Properties predicted by machine learning for possibly hypothetical materials (not calculations).

[ML-DFT-r2SCAN] Hf3Ni2Zn (P4/mmm): formation energy = -0.3 eV/atom
[ML-DFT-HSE06] amorphous gallium-antimony-tellurium-selenium (10 at.% Ga, 13 at.% Sb, 63 at.% Te and 14 at.% Se) (remark: a learned potential made the glass): predicted gap without tail states = 1.3 eV
[ML-r2SCAN+rVV10] C12H8MoBr2N2 (C2/c): predicted band gap = 1.3 eV
[ML-HSE06+SOC] Si0.625Ge0.375/Si0.96875Sn0.03125 on Si(001) (remark: this method failed a lab check): hole barrier from the first layer into the second = 0.3 eV
[ML-DFT-r2SCAN] crystalline Ru3Ta on top of ZrO2, with 2 O/nm² at the interface (remark: a learned potential made the glass; this method failed a lab check): effective work function = 4.2 eV
[ML-r2SCAN+U] BaTi2O4 (P21/c), (100) surface: surface energy = 0.8 J/m2
[ML-r2SCAN+rVV10] Ca (110) (Fm-3m) on top of Ca3GeO (100) (Pnma) (remark: this method failed a lab check): work of separation = 1.1 J/m²
[an ML model of the study of adsorption in HSE06+D4 (starting from r2SCAN's structures)] ZrScAg (Amm2), (001) slab: adsorption energy of O by HSE06+D4 = -3.4 eV
[ML-DFT-r2SCAN] IrMo on top of SiO2 (remark: a learned potential made the glass): unrelaxed work of separation = 1.4 J/m²
[ML-DFT-r2SCAN] Y2Pt3Si (Cm): bulk modulus = 141 GPa
[ML-r2SCAN+rVV10] Zn4CdIn4Te2S9 (Cm): electron effective mass = 0.18 m_e
[ML-r2SCAN with HSE06's shift] amorphous Si25.5Al4.9B4.5O65.1 (remark: a learned potential made the glass; this method failed a lab check): predicted Tauc gap = 7.4 eV
[ML-r2SCAN+U] Cs4Mn2O7 (C2/m): electron effective mass = 10 m_e
[ML-r2SCAN+rVV10 with HSE06 band edges] Al (111) contact to ML MoSi2N4 (remark: this method failed a lab check): electron barrier = 0.2 eV
[ML-DFT-r2SCAN] CaZn2Ga2Pd4W3 (R-3m), Ga and W on each other's sites, charge: 0: energy to exchange two nearby atoms = 1.1 eV
[ML-HSE06 with spin-orbit coupling where it matters, averaged at 300 K, over all directions] Ag2HgTiSe2S2 (P-1), carriers: holes: mean hole mass in HSE06 = 1.0 mₑ